Compound & Symmetry & Functional & Estimated bandgap energy [eV] \\
\hline
ScSiBi4 & P2/c & ML-r2SCAN+rVV10 & 0.00 \\
Hf6Nb3Pd2Pt & Pm & ML-r2SCAN & 0.00 \\
Mg-Ga-Fe-Au compound Mg9Ga9Fe4Au2 & No. 156 & ML-r2SCAN & 0.00 \\
NiTc2CoFe2Al2 & No. 166 & ML-PBEsol & 0.00 \\
Ba7SrGa32O56 & C2 & ML-r2SCAN & 3.25 \\
sodium vanadium oxide (NaVO3) & No. 227 & ML-r2SCANh & 3.71 \\
MgBa2PoO6 & No. 122 & ML-r2SCAN & 1.06 \\
CoCl2O9 & P-3c1 & ML-r2SCAN+U & 1.70 \\
SrCaSb6 & C2/m & ML-r2SCAN+rVV10 & 0.00 \\
Mg-Zr compound Mg4Zr5 & No. 191 & ML-r2SCAN & 0.00 \\
Ca-Rh-Sn compound Ca2Rh2Sn & No. 63 & ML-r2SCAN & 0.00 \\
Sb2P3Se9 & No. 109 & ML-r2SCAN+rVV10 & 1.44 \\
strontium magnesium nitride (Sr3MgN2) & No. 12 & ML-r2SCAN+rVV10 & 0.00 \\
Sr-Pb-Sn compound SrPbSn & No. 10 & ML-r2SCAN+rVV10 & 0.00 \\
Al2KSbO6 & No. 63 & ML-r2SCAN+U & 4.18 \\
yttrium nickel telluride (Y7Ni2Te2) & No. 44 & ML-r2SCAN & 0.00 \\